Estimates for ideal, clean interfaces

LiI (110) [Fm-3m]/Ba2ZnN2 (110) [I4/mmm] was studied in ML-estimated r2SCAN+rVV10, where its interface separation energy equals 0.5 J m⁻².
La2O2S (0001) [P-3m1]/Sr4As2O (001) [I4/mmm] was studied in ML-estimated r2SCAN+rVV10, where its interface separation energy equals 0.7 J m⁻².
P42/mnm Bi2MgO6(110) on Fm-3m K2SnCl6(110) was studied in ML-estimated r2SCAN+rVV10, where its interface separation energy equals 0.4 J m⁻².
P4mm BaTiO3(110) on R-3m LiCoO2(10-14) was studied in ML-estimated r2SCAN+rVV10, where its interface separation energy equals 1.2 J m⁻².